Within ML-HSE06+SOC, In0.0625Al0.1875Ga0.75N/ZnO on Al0.6875Ga0.3125N(0001) (remark: this method failed a lab check) is found to have a conduction-band edge of ZnO above that of In0.0625Al0.1875Ga0.75N of -0.4 eV.
The (021) surface of CdPdPt2O6 in Cmmm was studied in ML-DFT-r2SCAN, where its E_vac − E_VBM equals 5.7 eV.
Within ML-r2SCAN+rVV10 with HSE06 band edges, Cr replacing In in ordered In0.5Al0.5As in R3m (in the growth that favours it most) (remark: further charges may be stable) is found to have a formation energy for EF in the middle of the band gap of 1.3 eV.
Within ML-DFT-HSE06, Rb vacancy in RbK3Na2As2 in P3m1 (remark: further charges may be stable) is found to have an acceptor ionization energy (0/-) of 0.3 eV.